Estimates, from a fitted model

# ML-estimated bulk modulus K [gigapascals]; ML-estimated hardness H [GPa]; ML-estimated shear modulus μ [GPa]; ML-estimated point of fusion [K]; ML-estimated formation energy [eV per atom]
CoPH$_{4}$TaO$_{4}$ 57 4.37 31.1 890 -1.44
MnO9V3 69 6.1 33.0 1185 -2.30
BaNd$_{2}$Fe$_{2}$O$_{7}$ 150 7.1 71 1964 -2.89
Zr2NC (P63/mmc) 240 21.2 171 3411 -1.58
Ba5As4 35 1.96 18.9 1595 -1.26
Mg$_{0.7}$Mn$_{0.3}$Cr$_{2}$O$_{4}$ 200 12.9 77 2374 -2.55
Cs2Li2La3S3F7 47 2.63 28.3 1395 -3.26
CeGeO$_{4}$ 170 9.5 64 1779 -2.84